{"compound": "interface of YInO3 with NaSbO3, pseudomorphic on K0.5Na0.5Ta0.75Nb0.25O3(001)", "method": "an ML model of a dielectric-dependent hybrid + spin-orbit coupling", "remark": "this method failed a lab check", "conduction band offset Ec(NaSbO3) − Ec(YInO3) [eV]": -2.71}
{"compound": "BaZr0.75Ti0.25O3/Y0.5Bi0.5ScO3 on La0.5Bi0.5LuO3(001)", "method": "an ML model of a dielectric-dependent hybrid + spin-orbit coupling", "remark": "this method failed a lab check", "conduction band offset Ec(Y0.5Bi0.5ScO3) − Ec(BaZr0.75Ti0.25O3) [eV]": 0.68}